Within ML-HSE06, an interstitial H atom in hexagonal copper aluminum oxide [No. 194] (remark: further charges may be stable) is found to have a transition level above valence band (+1/0) of 0.76 eV.

In on the P site in cubic indium phosphide [No. 216] was studied in ML-HSE06 (remark: further charges may be stable), where its transition level above valence band (+1/0) equals 0.65 eV.

Within ML-HSE06, a Cl-on-O substitution in tetragonal Ba2HfO4 [No. 139] (remark: further charges may be stable) is found to have a transition level above valence band (+1/0) of 4.91 eV.

A F-on-O substitution in orthorhombic selenium dioxide [No. 40] was studied in ML-HSE06 (remark: further charges may be stable), where its transition level above valence band (+1/0) equals 2.48 eV.

Within ML-HSE06, a native Na interstitial in triclinic sodium dimolybdate [No. 2] (remark: further charges may be stable) is found to have a transition level above valence band (+1/0) of 3.82 eV.

A Cu-on-Li substitution in triclinic KLi4NbO5 [No. 2] was studied in ML-DD-RSH-CAM (remark: further charges may be stable), where its transition level above valence band (+1/0) equals 4.45 eV.

Within ML-HSE06, a native O interstitial in triclinic Sc4Hf3O12 [No. 2] (remark: further charges may be stable) is found to have a transition level above valence band (+1/0) of 0.92 eV.

Within ML-r2SCAN with HSE06 band edges, a vanadium-on-Bi substitution in cubic bismuth oxide [No. 206] (remark: further charges may be stable) is found to have a transition level above valence band (+1/0) of 2.27 eV.

Within ML-r2SCAN with HSE06 band edges, a vanadium-on-Zn substitution in tetragonal ordered ZnSe0.5S0.5 [No. 115] (remark: further charges may be stable) is found to have a transition level above valence band (+1/0) of 1.56 eV.

Within ML-DD-RSH-CAM, Mg on Ba's site in BaCu2GeSe4 [P3121] (remark: further charges may be stable) is found to have a transition level above valence band (+1/0) of 0.14 eV.

Pb on the S site in monoclinic PdPbS3 [No. 12] was studied in ML-r2SCAN+rVV10 with HSE06 band edges (remark: further charges may be stable), where its transition level above valence band (+1/0) equals 0.67 eV.

Within ML-r2SCAN with HSE06 band edges, a Mn-on-Sn substitution in orthorhombic potassium stannate [No. 19] (remark: further charges may be stable) is found to have a transition level above valence band (+1/0) of 1.75 eV.